Estimated by a model fitted to DFT

- monoclinic ZrO2 (P21/c), complex of Hf in place of one Zr atom and a Mn atom occupying a Zr site: ML-estimated HSE06 (remark: shallow levels aren't counted) thermodynamic -1/-2 level above the valence band 2.85 eV
- h-BN (P63/mmc), Sr replacing a B atom next to the N vacancy: surrogate HSE06 (remark: shallow levels aren't counted) ε(0/-1) above the valence band maximum 3.84 eV
- rutile SnO2, interstitial Ni and Ta at a site normally held by Sn side by side: ML-predicted HSE06 (remark: shallow levels aren't counted) thermodynamic charge transition level (+3/+2) from the valence band 1.58 eV
- 4H-SiC, Mn_C–V_C complex in the -1 charge state: surrogate r2SCAN migration barrier 4.39 eV
- bixbyite Sc2O3, interstitial F atom in the +1 charge state: ML-r2SCAN activation energy for migration 2.22 eV
- sapphire (Al2O3), Sr in place of one Al atom next to substitutional Y on the Al sublattice: surrogate HSE06 association energy for Sr_Al(+1) + Y_Al(+1) → Sr_Al–Y_Al(+2) 0.3 eV
- HfO2 (Pca21), Fe at an interstitial site as a nearest neighbour of a single Nb atom replacing Hf: surrogate HSE06 complex binding energy, Nb_Hf(-1) + Fe_i(-1) → Nb_Hf–Fe_i(-2) 0.58 eV
- tetragonal SnO, Sr_Sn substitutional defect and Si occupying one O site on neighbouring sites: ML-predicted HSE06 binding energy in the neutral charge state -0.02 eV
- TiO2 (P42/mnm), interstitial Cl atom [+3], rutile: ML-predicted r2SCAN rate-limiting migration barrier 1.23 eV
- 2H-MoS2 (P63/mmc), nearest-neighbor pair of substitutional O on the S sublattice and substitutional Na on the Mo sublattice: ML-estimated HSE06 fixed-charge binding energy for Na_Mo(-1) + O_S(0) → Na_Mo–O_S(-1) 1.06 eV
- rock-salt MgO, vacant O site adjacent to As occupying one Mg site: ML-HSE06 (remark: shallow levels aren't counted) energy of the +2/+1 transition above the valence band top 2.95 eV
- Y3Al5O12, +3 state of interstitial As, garnet: ML-estimated r2SCAN migration barrier 1.23 eV